ML estimates for real and hypothetical materials (not calculations).

## monoclinic LiGe2Br5 in Cm
ML-r2SCAN+rVV10 results
mean electron mass: 0.47 m_e

## tetragonal AgCuAl2Se4 in I-4, antisite Cu on the Ag sublattice (Cu(Ag)), growth conditions giving the lowest defect formation energy
ML-r2SCAN+rVV10 with HSE06 band edges results
remark: further charges may be stable
formation energy with Fermi level in mid gap: -0.02 eV

## rhombohedral Sr2NBr(10-14)/tetragonal AgInS2(110) heterointerface
ML-r2SCAN+rVV10 with HSE06 band edges results
valence offset (film less substrate): 0.25 eV

## orthorhombic MgZn8As2Se4S2 in Imm2
ML-r2SCAN+rVV10 results
hole mass: 0.55 m_e

## orthorhombic NH4GeBr3 in Fdd2
ML-HSE06 results
predicted band gap: 2.89 eV

## monoclinic Ca3Mn3AsPBr6 in P21
ML-HSE06 results
predicted band gap: 2.42 eV

## Na2O-Al2O3 glass (molar ratio 59:41)
ML-r2SCAN+rVV10 results
remark: a learned potential made the glass
density: 2.65 g/cm³

## C13H13N3O5 in P-1
ML-r2SCAN+rVV10 results
hole mass: 9.7 m_e

## orthorhombic CdZnSe2 in Pmn21, native Cd interstitial (Cd(i))
ML-HSE06 results
remark: further charges may be stable
transition level above valence band (+1/0): 1.72 eV

## amorphous Si56Mo44 oxynitride with 24% N
ML-r2SCAN+rVV10 results
remark: a learned potential made the glass
Young's modulus: 89 GPa

## Cs2LiAlH6 in P-3m1
ML-r²SCAN results
energy of formation: -0.36 eV/atom

## rhombohedral SrRhCu2 in R-3m
ML-r2SCAN, from the Fermi surface results
mean plasma frequency: 4.01 eV

## TeO2-Al2O3-SrO glass (molar ratio 64.7:19.8:15.6)
ML-r²SCAN results
remark: a learned potential made the glass
formation energy: -2.15 eV/atom

## tetragonal AgPb2Mg2V3O12 in I41/acd
ML-r2SCAN+U, with HSE06's ε∞ results
static permittivity: 19.8

## K2O-La2O3 glass (molar ratio 86:14)
ML-r2SCAN with HSE06's shift results
remark: a learned potential made the glass; this method failed a lab check
predicted Tauc gap: 2.96 eV

## Hf0.81Ti0.19O0.8N0.8 glass
ML-r2SCAN+rVV10 results
remark: a learned potential made the glass
formation energy: -2.65 eV/atom